Calculated results with some random noise added

formula, symmetry, case, theory, remark, result
wurtzite GaN, P63mc, Be on Ga's site next to interstitial F, approximate HSE06, Be_Ga–F_i can rearrange into a lower defect; F_i can rearrange into a lower defect, E_b (positive = bound) for (Be_Ga-Fᵢ)⁻² formed from Be_Ga⁻¹ + Fᵢ⁻¹ -1.03 eV
rhombohedral lithium tantalate, No. 161, "migration of the Hf interstitial, q=+4", approximate r2SCAN, -, migration energy barrier E_m parallel to the (0 0 1) plane 4.66 eV